These calculated values have been blurred a little, so none is exact.

With the approximate HSE functional, the binding energy Eb for V_{Te}⁰ + Hᵢ⁺ ⇌ (V_{Te}–Hᵢ)⁺ (energy cost of separating the pair) for the (Hᵢ–V_{Te}) defect complex in zinc-blende ZnTe (remark: v_Te–H_i can rearrange into a lower defect; v_Te can rearrange into a lower defect) works out to about 2.2 eV.
In the approximate HSE description of the (Y_{Zr}–Sr_{Zr}) defect complex in monoclinic ZrO₂, the binding energy Eb for Fermi energy at the conduction band edge (energy cost of separating the pair) is about 0.24 eV.
[approximate HSE] The binding energy Eb for Fermi energy at mid-gap (energy cost of separating the pair) for N on Si's site next to interstitial N in diamond cubic Si (Fd-3m) is about 2.3 eV.
Result for Mg on Si's site next to interstitial H in beta-Si3N4 (P63/m), approximate HSE level, binding energy Eb for Fermi energy at the conduction band edge (energy cost of separating the pair): about -0.3 eV.
The approximate HSE prediction for the binding energy Eb for C_{Si}⁰ + Sn_{Si}⁻ + e⁻ ⇌ (C_{Si}–Sn_{Si})²⁻ (energy cost of separating the pair) of C on Si's site next to Sn on Si's site in α-quartz SiO2 (P3221) (remark: the host may rearrange around C_Si–Sn_Si(-2)) is about 2.4 eV.
Approximate r²SCAN predicts the binding energy Eb for Si_{Al}⁺ + V_{O}⁰ ⇌ (Si_{Al}–V_{O})⁺ (energy cost of separating the pair) for the (V_{O}–Si_{Al}) defect complex in rhombohedral LaAlO₃ (R3̄c) to be about 0.0 eV.
As for the (S_{O}–N_{O}) defect complex in α-quartz SiO₂ (P3₂21), the binding energy Eb for Fermi energy at mid-gap (energy cost of separating the pair) with approximate HSE comes out at 0.50 eV.
Going by approximate HSE, the binding energy Eb for B_{Mg}⁺ + F_{O}⁺ ⇌ (B_{Mg}–F_{O})²⁺ (energy cost of separating the pair) for the (F_{O}–B_{Mg}) defect complex in B1 MgO (remark: B_Mg–F_O can rearrange into a lower defect) should be about 0.22 eV.
For the binding energy Eb for V_{Hf}⁴⁻ + Hᵢ⁺ ⇌ (V_{Hf}–Hᵢ)³⁻ (energy cost of separating the pair) of the (Hᵢ–V_{Hf}) defect complex in HfZrO₄ (Pc, alloy with ordered site occupancy) (remark: v_Hf can rearrange into a lower defect), approximate r²SCAN yields 2.1 eV.
